ML estimates for possibly hypothetical materials

an a-Ti0.9Mg0.1O1.9 gate dielectric on 4H-SiC was studied in ML-r²SCAN with hybrid band edges (remark: a learned potential made the glass; this method failed a lab check), where its electron barrier equals -0.39 eV.